compound; space group; system; method; remark; formation energy (charge +2, Fermi level at VBM) [eV]
Zn3SeO2; No. 43; O-on-Zn antisite defect (OZn), growth conditions giving the lowest defect formation energy; ML-r2SCAN+rVV10 with HSE06 band edges; further charges may be stable; 2.92
Sr3Al2P4; No. 15; Al self-interstitial (Al(i)), growth conditions giving the lowest defect formation energy; ML-r2SCAN with HSE06 band edges; further charges may be stable; 0.43
SrTi2O5; No. 62; O self-interstitial (O(i)), growth conditions giving the lowest defect formation energy; ML-r2SCAN with HSE06 band edges; further charges may be stable; 0.02
Al2SbAs; No. 115; vanadium-for-Al substitution, growth conditions giving the lowest defect formation energy; ML-r2SCAN+rVV10 with HSE06 band edges; further charges may be stable; 2.20
ScVO4 (scandium vanadate); No. 141; Co-for-Sc substitution (Co(Sc)), growth conditions giving the lowest defect formation energy; ML-r2SCAN with HSE06 band edges; further charges may be stable; 0.29
Zn2MoO4(TeO3); P21; N on O's site, in the growth that favours it most; ML-r2SCAN with HSE06 band edges; further charges may be stable; 1.26
LaMnAsO; P4/nmm; Mn vacancy, in the growth that favours it most; ML-r2SCAN+rVV10 with HSE06 band edges; further charges may be stable; 0.90
MgZnS2; No. 115; N-for-S substitution (NS), growth conditions giving the lowest defect formation energy; ML-r2SCAN with HSE06 band edges; further charges may be stable; 2.24
BP (boron phosphide); No. 216; P self-interstitial (P(i)), growth conditions giving the lowest defect formation energy; ML-r2SCAN+rVV10 with HSE06 band edges; further charges may be stable; 6.54
Ag2InGaS4; I-4; In on Ag's site, in the growth that favours it most; ML-r2SCAN with HSE06 band edges; further charges may be stable; -1.25
Ti2WO4(PO4)2; No. 60; O self-interstitial (O(i)), growth conditions giving the lowest defect formation energy; ML-r2SCAN with HSE06 band edges; further charges may be stable; 0.28
Sr3AlAs3; No. 64; C-for-As substitution (CAs), growth conditions giving the lowest defect formation energy; ML-r2SCAN+rVV10 with HSE06 band edges; further charges may be stable; 2.15
Gd3ScO6; R-3; interstitial O, in the growth that favours it most; ML-r2SCAN with HSE06 band edges; further charges may be stable; 1.17
InSeCl (indium selenide chloride); No. 58; Se-on-Cl antisite defect (SeCl), growth conditions giving the lowest defect formation energy; ML-r2SCAN+rVV10 with HSE06 band edges; further charges may be stable; -0.25
MoSeS (molybdenum sulfide selenide); No. 187; Se-on-Mo antisite defect (SeMo), growth conditions giving the lowest defect formation energy; ML-r2SCAN+rVV10 with HSE06 band edges; further charges may be stable; 3.76
Ca3SiO5; P4/ncc; Si vacancy, in the growth that favours it most; ML-r2SCAN with HSE06 band edges; further charges may be stable; 2.26